amorphous Nd0.8Al0.2O1.5 on GaN by ML-r²SCAN with hybrid band edges (remark: a learned potential made the glass; this method failed a lab check; 4f levels left out) -> electron barrier 1.64 eV
Ca₄HgP₂O₇·2H₂O (space group #81), neutral V_O defect, in the oxygen-rich limit by ML-r²SCAN+rVV10 -> formation energy 3.71 eV
ScCrC₂ (space group #166), neutral V_C defect, in the carbon-rich limit by ML-r²SCAN -> formation energy 0.02 eV
BaPuO₃ (space group #12), neutral V_Pu defect, in the plutonium-rich limit by ML-r²SCAN -> formation energy 10.21 eV
Ta₂MnC₃ (103) surface (space group #71) by ML-r²SCAN -> work function 3.89 eV
Mg₄CrO₄N (space group #139), Cr_Mg defect by ML-r²SCAN with HSE06 band edges (remark: further charges may be stable) -> transition level above valence band (0/-1) 2.97 eV
MgH₈N₂ClF₇ (010) surface (space group #1) by ML-r²SCAN+rVV10 -> ionization potential 7.64 eV
Ag2Zn8Al3 (space group P1) by ML-r²SCAN -> plasma frequency 5.99 eV